These calculated values have been blurred a little, so none is exact

AlN, C–O complex (C_{N}–O_{N}) by approximate HSE -> binding energy E_b ((C_{N}–O_{N})[0] formed from C_{N}[−] + O_{N}[+], positive if bound) 0.08 eV